Output of a DFT surrogate for materials that may not exist.

When tetragonal Hf3RhP12 (P4/mmm) is calculated with ML-r²SCAN, the energy of formation is -0.6 eV per atom.